Estimated by a model fitted to DFT

When W_Si–V_Si pair, q = +2 in SiC in P63mc (4H) is calculated with surrogate HSE06, the migration barrier is 6.1 eV.